Surrogate-model predictions

formula  theory  remark  W_sep [J/m^2]
FePt (101) deposited on InGaN₂ (010) [wurtzite (10-10)]  ML-r2SCAN+rVV10  this method failed a lab check: work of separation  1.96